Estimated by a model fitted to DFT

Formula & Symmetry & System & Theory & Remark & Result \\
\hline
rhombohedral LaAlO3 & R-3c & substitutional Ca on the La site directly beside Sc at a site normally held by La & estimated HSE06 & shallow levels aren't counted & thermodynamic charge transition level (+1/0) from the valence band 0.38 eV \\
quartz (SiO2) & P3221 & nearest-neighbour pair of an extra K atom between lattice sites and a vacant Si site & ML-predicted HSE06 & shallow levels aren't counted & transition level for 0/-1 relative to the VBM 3.03 eV \\
4H-SiC & - & S_C substitutional defect and an extra Li atom between lattice sites side by side & ML-estimated HSE06 & shallow levels aren't counted & (+3/+1) level measured from the valence band maximum 1.7 eV \\
hexagonal La2O3 & - & extra C atom between lattice sites as a nearest neighbour of interstitial N & estimated HSE06 & shallow levels aren't counted & -1/-3 level, VBM-referenced 4.05 eV \\
β-Ga2O3 & - & Re on Ga's site next to interstitial O & surrogate HSE06 & shallow levels aren't counted & E(+1/0) − E_VBM 2.76 eV \\
zinc-blende GaAs & - & Ni interstitial paired with F occupying one As site at nearest-neighbour distance & ML-predicted HSE06 & shallow levels aren't counted & 0/-2 level relative to the VBM 1.23 eV \\
germanium & - & single C interstitial directly beside the As-on-Ge substitution & surrogate HSE06 & shallow levels aren't counted & thermodynamic 0/-1 level above the valence band 0.61 eV \\
monoclinic HfO2 & - & extra, interstitial Cu atom next to a N_i interstitial & ML-estimated HSE06 & shallow levels aren't counted & transition level above valence band (0/-2) 3.47 eV \\
monoclinic ZrO2 & - & B on the Zr site paired with interstitial C & ML-estimated HSE06 & shallow levels aren't counted & +3/+1 level, VBM-referenced 2.83 eV \\
wurtzite GaN & - & Cl_N substitution beside carbon in place of one gallium atom & ML-estimated HSE06 & shallow levels aren't counted & position of the +3/+1 level above the VBM 2.17 eV \\
2H-WS2 & P63/mmc & one Cl atom in an interstitial position directly beside interstitial F & ML-predicted HSE06 & shallow levels aren't counted & (0/-1) level measured from the valence band maximum 1.33 eV \\
HfZrO4 & Pc & substitutional Li on the Zr site in the first coordination shell of one Cu atom in place of a host Hf atom, an ordered alloy & ML-HSE06 & shallow levels aren't counted & ε(-2/-3) − E_V 1.99 eV \\
wurtzite AlN & P63mc & Ag on Al's site next to Mg on Al's site & ML-predicted HSE06 & shallow levels aren't counted & ε(-2/-3) referenced to the valence band edge 2.98 eV \\
bulk hexagonal BN & - & N substituting for B in the first coordination shell of Si occupying one B site & ML-predicted HSE06 & shallow levels aren't counted & ε(+1/0) referenced to the valence band edge 3.1 eV \\
2H-MoS2 & P63/mmc & Be on Mo's site next to F on S's site & ML-HSE06 & shallow levels aren't counted & ε(-1/-2) above the valence band maximum 0.74 eV \\
tetragonal SrTiO3 & - & single Ag atom replacing Ti paired with Na occupying one Sr site at nearest-neighbour distance & estimated HSE06 & shallow levels aren't counted & transition level above valence band (-2/-4) 1.43 eV \\
silicon & - & complex of interstitial Cu and an extra Ni atom between lattice sites at nearest-neighbour separation & ML-estimated HSE06 & shallow levels aren't counted & transition level above valence band (+1/0) 0.97 eV \\
θ-Al2O3 & - & sulfur in place of one oxygen atom paired with interstitial carbon & surrogate HSE06 & shallow levels aren't counted & position of the +3/+2 level above the VBM 0.6 eV \\
hafnon, HfSiO4 & - & substitutional Y on the Hf site with the Sr_Si substitutional defect as its nearest neighbour & ML-HSE06 & shallow levels aren't counted & ε(+1/0) above the valence band maximum 0.92 eV \\
anatase TiO2 & - & Cu at an interstitial site next to the C-on-Ti substitution & surrogate HSE06 & shallow levels aren't counted & +3/+2 level relative to the VBM 0.64 eV \\
ZB InP & - & nearest-neighbour pair of the As-on-In substitution and the Se_P substitutional defect & ML-predicted HSE06 & shallow levels aren't counted & ε(+2/+1) above the valence band maximum 0.02 eV \\
fluorite CeO2 & - & Be-on-Ce substitution and a vacancy on the Ce sublattice on neighbouring sites & ML-predicted HSE06 & shallow levels aren't counted & -1/-2 level, VBM-referenced 1.45 eV \\
zinc-blende GaP & F-43m & substitutional Zr on the Ga site and an empty Ga lattice site side by side & estimated HSE06 & shallow levels aren't counted & energy of the +1/0 transition above the valence band top 0.12 eV \\
zinc-blende AlAs & - & extra, interstitial lithium atom beside chlorine at an arsenic site & surrogate HSE06 & shallow levels aren't counted & position of the +3/+1 level above the VBM 0.88 eV \\
c-In2O3 & - & scandium on the indium site beside substitutional molybdenum on the indium sublattice & ML-estimated HSE06 & shallow levels aren't counted & transition level above valence band (+2/+1) 2.39 eV \\
sinoite (Si2N2O) & - & one I atom in place of a host N atom and one Cl atom in place of a host O atom on neighbouring sites & ML-estimated HSE06 & shallow levels aren't counted & transition level for +1/-1 relative to the VBM 4.46 eV \\
rock-salt MgO & - & Na atom at an interstitial site beside a B atom occupying a Mg site & ML-estimated HSE06 & shallow levels aren't counted & E(+1/0) − E_VBM 5.49 eV \\
fluorite CaF2 & - & interstitial Be atom directly beside the Re_Ca substitutional defect & ML-estimated HSE06 & shallow levels aren't counted & ε(+5/+4) − E_V 2.01 eV \\
C & Fd-3m & complex of a Cu atom at an interstitial site and a Cu_i interstitial & ML-predicted HSE06 & shallow levels aren't counted & transition level for +1/0 relative to the VBM 2.27 eV \\
wurtzite BeO & - & S substituting for O next to a Sb atom occupying a Be site & surrogate HSE06 & shallow levels aren't counted & +3/+1 ionization level above the VBM 3.1 eV \\
ZrSiO4 & I41/amd & substitutional Zr on the O site next to the Nb-on-Zr substitution & ML-HSE06 & shallow levels aren't counted & transition level above valence band (+4/+3) 2.53 eV \\
cubic Sc2O3 & Ia-3 & vacant Sc site and the Ge-on-Sc substitution on neighbouring sites & ML-estimated HSE06 & shallow levels aren't counted & +2/+1 level relative to the VBM 0.68 eV \\